Estimated by a model fitted to DFT

formula, symmetry, case, functional, remark, result
4H-SiC, -, first-neighbour pair formed by one N atom in an interstitial position and B at a site normally held by Si, estimated HSE06, shallow levels aren't counted, 0/-1 thermodynamic level (from VBM) 2.06 eV
bixbyite Y2O3, -, complex of substitutional Ge on the Y site and Mo on the Y sublattice at nearest-neighbour separation, ML-predicted HSE06, shallow levels aren't counted, transition level above valence band (+2/0) 3.4 eV
2H-WSe2, -, nearest-neighbor pair of Sc on the W site and B on the W site, estimated HSE06, shallow levels aren't counted, transition level above valence band (-1/-2) 0.73 eV
α-Al2O3, -, Zr on the Al sublattice next to the Si-on-O substitution, surrogate HSE06, shallow levels aren't counted, ε(-1/-2) − E_V 7.21 eV
diamond, -, I_C-Pd_C pair, ML-HSE06, shallow levels aren't counted, ε(+1/0) − E_V 2.86 eV
InGaZnO4, P2/m, "complex of beryllium replacing a gallium atom and lithium in place of one indium atom, an ordered alloy", ML-estimated HSE06, shallow levels aren't counted, 0/-1 ionization level above the VBM 0.84 eV
bixbyite In2O3, -, Ta_In-V_O complex, estimated HSE06, shallow levels aren't counted, +4/+2 ionization level above the VBM 2.09 eV
bulk 2H-MoS2, -, one Mn atom in place of a host Mo atom next to substitutional In on the Mo site, ML-predicted HSE06, shallow levels aren't counted, ε(0/-1) − E_V 0.19 eV
rhombohedral LaAlO3, -, oxygen vacancy paired with interstitial nickel, ML-HSE06, shallow levels aren't counted, ε(+6/+5) − E_V 0.32 eV
wurtzite GaN, -, complex of a chromium atom at an interstitial site and interstitial nickel, estimated HSE06, shallow levels aren't counted, ε(+2/+1) above the valence band maximum 1.64 eV
wurtzite AlN, -, Nb on Al's site next to Si on Al's site, surrogate HSE06, shallow levels aren't counted, ε(-1/-2) above the valence band maximum 5.52 eV
cubic ZnS, -, Ag_Zn-Si_S pair, ML-estimated HSE06, shallow levels aren't counted, thermodynamic charge transition level (-1/-2) from the valence band 2.25 eV
zinc-blende GaAs, F-43m, Al substituting for Ga paired with a Mn atom occupying a Ga site, ML-estimated HSE06, shallow levels aren't counted, 0/-1 ionization level above the VBM 0.37 eV
α-quartz SiO2, -, one Cd atom in place of a host Si atom in the first coordination shell of a vacancy left by a missing Si atom, surrogate HSE06, shallow levels aren't counted, ε(-2/-3) referenced to the valence band edge 5.6 eV
fluorite CaF2, -, one Cl atom in place of a host F atom and a vacancy on the Ca sublattice on neighbouring sites, ML-estimated HSE06, shallow levels aren't counted, E(+2/+1) − E_VBM 0.82 eV
"zircon, ZrSiO4", -, Lu on Si's site next to Y on Si's site, ML-estimated HSE06, shallow levels aren't counted, ε(-1/-2) above the valence band maximum 1.53 eV
hexagonal La2O3, P-3m1, Fe_La-N_i pair, ML-predicted HSE06, shallow levels aren't counted, E(-3/-4) − E_VBM 4.98 eV
MgO, Fm-3m, interstitial Ni as a nearest neighbour of a single Mg vacancy, ML-predicted HSE06, shallow levels aren't counted, thermodynamic charge transition level (-1/-2) from the valence band 5.35 eV
wurtzite BeO, -, Si_Be-Ti_Be complex, ML-HSE06, shallow levels aren't counted, thermodynamic +4/+3 level above the valence band 2.67 eV
c-BN, -, O on N's site next to Ti on B's site, ML-estimated HSE06, shallow levels aren't counted, ε(+1/0) referenced to the valence band edge 3.87 eV
monoclinic HfO2, P21/c, Al_Hf-V_Hf complex, surrogate HSE06, shallow levels aren't counted, 0/-1 charge-state transition energy above the VBM 1.23 eV
zinc-blende BAs, -, nearest-neighbor pair of interstitial Fe and a F_As substitution, surrogate HSE06, shallow levels aren't counted, ε(+1/0) above the valence band maximum 0.52 eV
cuprite Cu2O, -, C on O's site next to a vacancy of Cu, estimated HSE06, shallow levels aren't counted, E(0/-1) − E_VBM 1.02 eV
monoclinic ZrO2, -, complex of fluorine at an oxygen site and antimony on the zirconium site, surrogate HSE06, shallow levels aren't counted, transition level above valence band (0/-3) 5.2 eV
B4 ZnO, -, complex of the Li interstitial and C substituting for O at nearest-neighbour separation, ML-predicted HSE06, shallow levels aren't counted, position of the +3/+1 level above the VBM 0.4 eV
Si-I, -, H_i defect as a nearest neighbour of a single Fe atom replacing Si, ML-estimated HSE06, shallow levels aren't counted, transition level above valence band (0/-1) 0.77 eV
sinoite (Si2N2O), -, C_N-S_N pair, ML-predicted HSE06, shallow levels aren't counted, 0/-2 ionization level above the VBM 5.62 eV
β-Ga2O3, -, N on O's site next to Se on O's site, ML-predicted HSE06, shallow levels aren't counted, +4/+3 charge-state transition energy above the VBM 0.55 eV
"Hf0.5Zr0.5O2 in hafnia's polar orthorhombic form, with Hf and Zr in alternate (001) planes", -, Fe on Zr's site next to W on Hf's site, estimated HSE06, shallow levels aren't counted, +1/0 charge-state transition energy above the VBM 2.87 eV
litharge-type SnO, -, "complex of silicon at an oxygen site and an extra, interstitial hydrogen atom", ML-predicted HSE06, shallow levels aren't counted, transition level for +5/+1 relative to the VBM 0.03 eV
2H-WS2, P63/mmc, Be_W-Mg_W pair, estimated HSE06, shallow levels aren't counted, energy of the 0/-1 transition above the valence band top 0.37 eV
diamond-cubic Ge, Fd-3m, C_Ge-Pd_Ge complex, estimated HSE06, shallow levels aren't counted, position of the -1/-2 level above the VBM 0.73 eV